Machine-learning estimates, not calculations

Task: estimate the surrogate r2SCAN+rVV10 result for In (101) [I4/mmm] covered by Ti2AlN (0001) [P63/mmc].
Answer: work of separation 3.12 J/m²

Q: What does surrogate r2SCAN+rVV10 give for CsICl2 (01-12) [R-3m] covered by SrTa4O11 (10-12) [P6322]?
A: The work of separation is 0.53 J/m².

Q: What does surrogate r2SCAN+rVV10 give for ZrTe (11-20) [P-6m2] covered by Nb2C (100) [Pnma]?
A: The work of separation is 2.46 J/m².

Task: estimate the surrogate r2SCAN+rVV10 result for SiC (110) [F-43m] covered by K2Pt (110) [Fm-3m].
Answer: work of separation 1.54 J/m²

Q: What does surrogate r2SCAN+rVV10 give for RuB2 (100) [Pmmn] covered by FeAl3Si2 (100) [Pbcn]?
A: The work of separation is 2.98 J/m².

Task: estimate the surrogate r2SCAN+rVV10 result for InGaSb2 (100) [P-4m2] [zincblende (110)] covered by Sc3InN (110) [Pm-3m] (remark: this method failed a lab check: work of separation).
Answer: work of separation 2.11 J/m²

Task: estimate the surrogate r2SCAN+rVV10 result for Si (100) [Fd-3m] covered by ThNi2 (10-10) [P6/mmm] (remark: this method failed a lab check: work of separation).
Answer: work of separation 4.5 J/m²

Task: estimate the surrogate r2SCAN+rVV10 result for MgO (100) [Fm-3m] covered by SrN6 (001) [Fddd].
Answer: work of separation 0.51 J/m²

Q: What does surrogate r2SCAN+rVV10 give for HfO2 (110) [Pca21] covered by GeO2 (10-11) [P3121]?
A: The work of separation is 2.03 J/m².

Q: What does surrogate r2SCAN+rVV10 give for Ce(001) on SiO2(100) (rutile structure) (remark: this method failed a lab check: a work of adhesion's change between two substrates)?
A: The work of separation is 1.13 J/m².

Q: What does surrogate r2SCAN+rVV10 give for Ag (100) [Fm-3m] covered by TiGe2 (010) [Fddd]?
A: The work of separation is 1.76 J/m².

Q: What does surrogate r2SCAN+rVV10 give for Pr2O2S (01-11) [P-3m1] covered by GdNbO4 (110) [C2/c]?
A: The work of separation is 1.12 J/m².

Task: estimate the surrogate r2SCAN+rVV10 result for P-3m1 La2O3(0001) on R-3m RbYS2(11-20).
Answer: work of separation 0.85 J/m²

Q: What does surrogate r2SCAN+rVV10 give for ScGe (111) [Cmcm] covered by TiAl3 (112) [I4/mmm]?
A: The work of separation is 2.26 J/m².

Task: estimate the surrogate r2SCAN+rVV10 result for W(110) on TaSi2(0001) (C40 structure) (remark: this method has passed no lab check, and failed one on pairs that react).
Answer: work of separation 5.1 J/m²

Task: estimate the surrogate r2SCAN+rVV10 result for CdS (100) [F-43m] covered by PtGe2 (010) [Pnnm] (remark: this method failed a lab check: work of separation).
Answer: work of separation 0.99 J/m²

Q: What does surrogate r2SCAN+rVV10 give for Al (110) [Fm-3m] covered by Hf5Ge3 (10-10) [P63/mcm]?
A: The work of separation is 3.27 J/m².

Q: What does surrogate r2SCAN+rVV10 give for LaBi (100) [Fm-3m] covered by Pd (110) [Fm-3m]?
A: The work of separation is 2.59 J/m².

Task: estimate the surrogate r2SCAN+rVV10 result for ScB12 (110) [Fm-3m] covered by Au (110) [Fm-3m].
Answer: work of separation 3.12 J/m²

Task: estimate the surrogate r2SCAN+rVV10 result for Y3Ge5 (011) [Fdd2] covered by ZrTe (10-10) [P-6m2].
Answer: work of separation 0.84 J/m²

Q: What does surrogate r2SCAN+rVV10 give for Nb5Te4 (100) [I4/m] covered by Mo3Te4 (01-12) [R-3]?
A: The work of separation is 1.03 J/m².

Task: estimate the surrogate r2SCAN+rVV10 result for P4/mmm CuAu(110) on Cmc21 Cs2S3(110) (remark: this method failed a lab check: work of separation).
Answer: work of separation 0.59 J/m²

Q: What does surrogate r2SCAN+rVV10 give for ZrSi2 (001) [Cmcm] covered by NdS (100) [Fm-3m]?
A: The work of separation is 1.4 J/m².

Q: What does surrogate r2SCAN+rVV10 give for NbRu (101) [P4/mmm] covered by HoHg (100) [Pm-3m]?
A: The work of separation is 3.28 J/m².

Q: What does surrogate r2SCAN+rVV10 give for WN (10-10) [P-6m2] covered by LiPd (10-10) [P-6m2]?
A: The work of separation is 2.11 J/m².

Q: What does surrogate r2SCAN+rVV10 give for Pm-3n Mo3Ge(111) on Im-3m Ta(100)?
A: The work of separation is 4.81 J/m².

Task: estimate the surrogate r2SCAN+rVV10 result for ZnTe (100) [F-43m] covered by Ti8C5 (01-12) [R-3m] (remark: this method failed a lab check: work of separation).
Answer: work of separation 1.43 J/m²

Q: What does surrogate r2SCAN+rVV10 give for ZnS (110) [F-43m] covered by GeSb2Te4 (0001) [R-3m]?
A: The work of separation is 0.27 J/m².

Task: estimate the surrogate r2SCAN+rVV10 result for I4/mmm Tb2O2Te(101) on R-3m NaScO2(10-14).
Answer: work of separation 0.94 J/m²

Task: estimate the surrogate r2SCAN+rVV10 result for Fd-3m LaRu2(110) on P-6m2 WC(10-10).
Answer: work of separation 4.35 J/m²

Q: What does surrogate r2SCAN+rVV10 give for Ti3AlC (100) [Pm-3m] covered by NiMnSb (111) [F-43m]?
A: The work of separation is 3.18 J/m².

Task: estimate the surrogate r2SCAN+rVV10 result for ZnCr2O4 (110) [Fd-3m] covered by TiRu (110) [Pm-3m] (remark: this method failed a lab check: work of separation).
Answer: work of separation 2.72 J/m²